# Surrogate-model predictions for possibly hypothetical materials (not calculations)

According to ML-r2SCAN+rVV10, La5 Zn3 (I4/mcm) has a predicted band gap E$_{g}$ of 0.00 eV.
At the ML-DFT (r2SCAN) level, Cu4 P2 Sc1 (R$\bar{3}$m) shows a predicted band gap E$_{g}$ of 0.00 eV.
At the ML-r2SCAN+U level, Fe1 H6 N2 Nb1 O4 (Pnma) shows a predicted band gap E$_{g}$ of 2.73 eV.
According to ML-DFT (r2SCAN), Au2 Sr1 Zn1 Zr1 (I$\bar{4}$m2) has a predicted band gap E$_{g}$ of 0.00 eV.
According to ML-DFT (r2SCAN), Bi1 Ni4 Sb3 Sr2 (P$\bar{4}$m2) has a predicted band gap E$_{g}$ of 0.00 eV.
According to ML-DFT (r2SCAN), Al1 Ca4 Ir1 (P$\bar{1}$) has a predicted band gap E$_{g}$ of 0.00 eV.
According to ML-DFT (r2SCAN), ordered Ge$_{0.625}$Si$_{0.375}$O$_{2}$ (C2) has a predicted band gap E$_{g}$ of 4.82 eV.
According to ML-r2SCAN+rVV10, Ba2 Ga1 In1 S5 (Cmc2$_{1}$) has a predicted band gap E$_{g}$ of 2.08 eV.
At the ML-DFT (r2SCAN) level, HfTaMo14 (Cmmm) shows a predicted band gap E$_{g}$ of 0.00 eV.
According to ML-DFT (r2SCAN), Bi1 Ca2 Pb1 Pd2 Sn1 (P4/mmm) has a predicted band gap E$_{g}$ of 0.00 eV.
According to ML-optB86b-vdW, AlGa2 (P-3m1) has a predicted band gap E$_{g}$ of 0.00 eV.
At the ML-DFT (r2SCAN) level, Cu19 Lu6 Ru4 (F$\bar{4}$3m) shows a predicted band gap E$_{g}$ of 0.00 eV.
At the ML-DFT (r2SCAN) level, B3 O1 Sc2 (R$\bar{3}$m) shows a predicted band gap E$_{g}$ of 0.00 eV.
At the ML-r2SCAN+rVV10 level, IrMoO5 (I4/mmm) shows a predicted band gap E$_{g}$ of 0.00 eV.
At the ML-DFT (r2SCAN) level, As2 La1 Pd2 Y1 (P$\bar{3}$m1) shows a predicted band gap E$_{g}$ of 0.00 eV.
According to ML-r2SCAN+rVV10, Fe1 Na1 Sb6 (C2/m) has a predicted band gap E$_{g}$ of 0.00 eV.